Estimated by a model fitted to DFT

surrogate HSE06 gives the Al_C-O_C pair in 4H-SiC a fixed-charge binding energy for Al_C(-1) + O_C(0) → Al_C–O_C(-1) of 1.12 eV.

ML-estimated HSE06 predicts that the Cl_O-C_i complex in bixbyite In2O3 has a E_B (neutral) of -0.04 eV.

surrogate r2SCAN gives the Co interstitial [+3] in monoclinic HfO2 a migration barrier of 3.69 eV.

estimated HSE06 predicts that Ta migration by the interstitial mechanism in Al2O3 [C2/m] (θ-phase, charge +2) has a migration barrier of 1.29 eV.

ML-estimated HSE06 predicts that a complex of an In atom occupying a Zr site and a Cr atom at an interstitial site in monoclinic ZrO2 [P21/c] has a complex binding energy for total charge -1 of 0.26 eV.

ML-predicted HSE06 predicts that O on Si's site next to interstitial Ni in diamond cubic Si [Fd-3m] (remark: shallow levels aren't counted) has a transition level above valence band (+1/0) of 0.33 eV.

estimated HSE06 gives a complex of interstitial N and Cd substituting for Ga at nearest-neighbour separation in wurtzite GaN [P63mc] a binding energy (positive if they attract) (Fermi level at the valence band's top) of 1.76 eV.

estimated HSE06 predicts that Cd on Zr's site next to interstitial Fe in HfZrO4 [Pc] (an ordered alloy) has a binding energy (positive if they attract) (Cd_Zr(-2) + Fe_i(+1) → Cd_Zr–Fe_i(-1)) of 0.81 eV.